Rough figures, taken from calculations and perturbed at random

With approximate HSE06, we obtain for a single Li interstitial with one S atom in place of a host O atom as its nearest neighbour in monoclinic HfO2 (remark: S_O–Li_i(+7) may not be converged; S_O–Li_i(+5) may not be converged; the host may rearrange around S_O–Li_i(+7); a level of S_O–Li_i may be missing) a +7/+5 thermodynamic level (from VBM) of 1.28 eV.

With approximate HSE06, we obtain for Zn at a site normally held by Al and one Ge atom in place of a host Al atom side by side in wurtzite AlN in P63mc a +1/0 thermodynamic level (from VBM) of 0.12 eV.

With approximate HSE06, we obtain for the Ta_Zr substitutional defect and Cl occupying one O site side by side in monoclinic ZrO2 a thermodynamic charge transition level (+1/0) from the valence band of 4.97 eV.

With approximate HSE06, we obtain for a complex of Mn in place of one Ga atom and a vacancy on the Ga site in wurtzite GaN a (-2/-3) level measured from the valence band maximum of 2.72 eV.

With approximate HSE06, we obtain for the nearest-neighbour pair of the V_Si defect and Bi substituting for Si in c-Si a ε(0/-1) referenced to the valence band edge of 0.86 eV.

With approximate HSE06, we obtain for the Ti_In-V_O pair in bixbyite In2O3 a transition level above valence band (+3/+1) of 2.9 eV.

With approximate HSE06, we obtain for carbon on the oxygen site next to tin on the silicon site in α-quartz SiO2 (remark: C_O–Sn_Si(-2) has rearranged away from the named sites) a transition level for -1/-2 relative to the VBM of 5.74 eV.

Calculations on La substituting for Al and the Cu_i defect on neighbouring sites in α-Al2O3 with approximate HSE06 (remark: La_Al–Cu_i(+2) is lower with its parts further apart) yield a +3/+2 thermodynamic level (from VBM) of 1.27 eV.

Calculations on substitutional tin on the silicon sublattice in β-Si3N4 with approximate HSE06 yield a ε(0/-2) above the valence band maximum of 4.05 eV.

With approximate HSE06, we obtain for the C_S-V_W complex in tungstenite (WS2) in P63/mmc a transition level above valence band (-1/-2) of 0.89 eV.

Calculations on the C monovacancy immediately neighbouring a single C vacancy in 4H-SiC with approximate HSE06 yield a transition level above valence band (+2/+1) of 1.22 eV.

With approximate HSE06, we obtain for a complex of the Zr-on-Sc substitution and Si at a site normally held by Sc at nearest-neighbour separation in cubic Sc2O3 in Ia-3 a E(+2/+1) − E_VBM of 5.25 eV.